A fitted model's guesses for materials that may not exist (not first-principles results)

ML-r2SCANh gives Ac2N2Se (C2/c, #15) a static dielectric constant of 22.5.
ML-r2SCAN gives LiSr3SbSe6 (R-3c) a static dielectric constant of 16.6.